# ML estimates for known or invented materials (not simulated directly)

| Formula | Symmetry | Method | Plasma frequency [eV] |
|---|---|---|---|
| CoCuSn | Cmcm, #63 | ML-DFT-r2SCAN | 3.4 |
| Al4Ca3Ga3LaPd2Zn | Pmmn, #59 | ML-DFT-r2SCAN | 3.2 |